Surrogate-model predictions

Formula	Functional	Remark	Result
film of P4/mmm NbIr (101) on Pmn21 Ag3AsS4 (010)	ML-estimated r²SCAN+rVV10	this method failed a lab check: work of separation	work of separation per unit area 2.5 J/m2
Im-3m Ta(111) on Pm-3m NbRh3(111)	ML-estimated r²SCAN+rVV10	-	work of separation per unit area 4.7 J/m2
film of Im-3m Fe (111) on P63/mmc Ti2GaC (0001)	ML-estimated r²SCAN+rVV10	-	work of separation per unit area 4.3 J/m2
film of P4/mcc NbTe4 (100) on Pm-3m NbO (100)	ML-estimated r²SCAN+rVV10	-	work of separation per unit area 2.1 J/m2
Cmcm VB(111) on P63mc BeO(10-10)	ML-estimated r²SCAN+rVV10	this method failed a lab check: work of separation	work of separation per unit area 1 J/m2
film of P63mc AlN (10-10) on Cmce KO (110)	ML-estimated r²SCAN+rVV10	-	work of separation per unit area 1.7 J/m2
film of P6/mmm TiB2 (10-12) on P63/mmc Hf2S (10-12)	ML-estimated r²SCAN+rVV10	-	work of separation per unit area 3.9 J/m2
CuPd(110) on Al-ended Nb2AlC(0001) (211 MAX structure)	ML-estimated r²SCAN+rVV10	this method has passed no lab check, and failed one on pairs that react	interface separation energy 4.2 J/m2
P63/mmc Mo2GaC(0001) on Pbcn Mo2C(010)	ML-estimated r²SCAN+rVV10	-	work of separation per unit area 5.2 J/m2
film of Pm-3m TiRu (111) on Fd-3m Si (100)	ML-estimated r²SCAN+rVV10	this method failed a lab check: work of separation	work of separation per unit area 4.8 J/m2
film of P-6m2 LiPd (0001) on P63/mmc BN (0001)	ML-estimated r²SCAN+rVV10	this method failed a lab check: work of separation	work of separation per unit area 0.6 J/m2
film of P4/mbm V3B2 (100) on I4/mmm Sm2O2Te (103)	ML-estimated r²SCAN+rVV10	this method failed a lab check: work of separation	work of separation per unit area 2.3 J/m2
film of Pm-3n Mo3Ga (110) on P4/nmm InBi (001)	ML-estimated r²SCAN+rVV10	-	work of separation per unit area 2.9 J/m2
film of Pnma TiSi (110) on Im-3m Ir3Ge7 (110)	ML-estimated r²SCAN+rVV10	-	work of separation per unit area 2.6 J/m2
R-3c LaCuO3(11-20) on P42/mnm IrO2(100)	ML-estimated r²SCAN+rVV10	-	work of separation per unit area 3.3 J/m2
P63/mmc PtSb(10-10) on I41/amd YSi2(001)	ML-estimated r²SCAN+rVV10	-	work of separation per unit area 1.4 J/m2
film of P63/mmc Er (10-10) on P4/mmm FePt (101)	ML-estimated r²SCAN+rVV10	-	work of separation per unit area 3.7 J/m2
film of Fm-3m AcH2 (110) on Im-3m Li (111)	ML-estimated r²SCAN+rVV10	-	work of separation per unit area 1 J/m2
film of R-3m Y2C (0001) on Ibam SiS2 (100)	ML-estimated r²SCAN+rVV10	this method failed a lab check: work of separation	work of separation per unit area 1.7 J/m2
film of I4/mmm NbPd3 (112) on C2/c Ta2O5 (100)	ML-estimated r²SCAN+rVV10	this method failed a lab check: work of separation	work of separation per unit area 1.9 J/m2
Cmc21 Bi2GeO5(100) on P63mc ZnO(11-20)	ML-estimated r²SCAN+rVV10	-	work of separation per unit area 2.1 J/m2
film of Pmmn Cu3Ge (001) on P63/mmc Sm (0001)	ML-estimated r²SCAN+rVV10	-	work of separation per unit area 2.7 J/m2
film of Pm-3m Ca3SnO (100) on R-3c TeO3 (10-11)	ML-estimated r²SCAN+rVV10	-	work of separation per unit area 4 J/m2
film of Pnma SrCO3 (001) on P-3m1 CaI2 (0001)	ML-estimated r²SCAN+rVV10	-	work of separation per unit area 0.2 J/m2
Pnma SrNbO3(100) on R-3m Ba3As2O8(01-12)	ML-estimated r²SCAN+rVV10	this method failed a lab check: work of separation	work of separation per unit area 1.2 J/m2
film of Pm-3m Cu3Au (110) on F-43m AlSb (110)	ML-estimated r²SCAN+rVV10	this method failed a lab check: work of separation	work of separation per unit area 1.6 J/m2
film of P63/mmc Tc (10-10) on P21/c Bi2O3 (010)	ML-estimated r²SCAN+rVV10	this method failed a lab check: work of separation	work of separation per unit area 1.4 J/m2
film of Fm-3m ZrB12 (100) on I4/mmm Na2HgO2 (001)	ML-estimated r²SCAN+rVV10	this method failed a lab check: work of separation	work of separation per unit area 0.9 J/m2
film of Pm-3m HoTl (110) on Cmcm TlI (001)	ML-estimated r²SCAN+rVV10	this method failed a lab check: work of separation	work of separation per unit area 0.9 J/m2
film of Pm-3m YZn (100) on P6/mmm SrAg5 (10-10)	ML-estimated r²SCAN+rVV10	-	work of separation per unit area 2.5 J/m2
Nb (110) in contact with BeAl2O4 (100) (olivine type)	ML-estimated r²SCAN+rVV10	this method failed a lab check: a work of adhesion's change between two substrates	interface separation energy 2 J/m2
film of Pm-3m TbHg (110) on P4/mbm Nb3Si2 (100)	ML-estimated r²SCAN+rVV10	-	work of separation per unit area 2.8 J/m2